{"formula": "C4H7ClN2Na2O4S", "sg": "Imma", "xc": "ML-r²SCAN+rVV10 shifted to the HSE06 gap", "efficiency of an ideal solar cell 0.5 μm thick by direct absorption [%]": 0}